Calculated results with some random noise added

Calculations on a complex of Mg in place of one Zr atom and a Mg atom occupying a Zr site in monoclinic ZrO2 with approximate HSE06 (remark: the host may rearrange around Mg_Zr–Mg_Zr(0); the host may rearrange around Mg_Zr–Mg_Zr(-1)) yield a 0/-1 level, VBM-referenced of 1.43 eV.